Predictions of a model fitted to DFT for possibly hypothetical materials:

[ML-r2SCAN] distrontium germanide [#148], T/K = 300: lattice thermal conductivity κ_l in the absence of isotopic disorder = 1.40 W m-1 K-1
[ML-r2SCAN+rVV10 with HSE06 band edges] Bi (0001)/KO (010) Schottky contact (remark: this method failed a lab check): barrier height Φ_Bn = 3.11 eV
[ML-r2SCAN+rVV10] C16H16ClSbO2 [#2]: ΔE_f = -0.14 eV/atom
[ML-HSE06] Al6Cd3S12Sb4 [#146]: predicted E_gap = 1.94 eV
[ML-r2SCAN with HSE06 band edges] tetragonal chalcocite (copper(I) sulfide), nickel-on-copper substitution (Ni_Cu), at the chemical potential limit most favorable to the defect (remark: further charges may be stable): ΔH_f (E_F = E_VBM + E_g/2) = 0.73 eV
[ML-r2SCAN with HSE06 band edges] orthorhombic barium germanate, aluminum-on-germanium substitution (Al_Ge) (remark: further charges may be stable): acceptor level (-/0) above E_v = 1.65 eV
[ML-r2SCAN] FeIrPd2 [I4/mmm], (116) surface: surface energy γ = 2.01 J/m²
[ML-r2SCAN+rVV10 with HSE06 band edges] ZrSe2 (0001) on ZnGa2O4 (111), fit 2: VBO (ZrSe2 relative to ZnGa2O4) = 0.54 eV